Learned estimates of DFT results for known or invented materials (not calculations):

Ti3SiC2 in P63/mmc, Ti migration by the interstitial mechanism, path: the easiest
functional: ML-r2SCAN on a learned potential's paths
migration barrier: 1.49 eV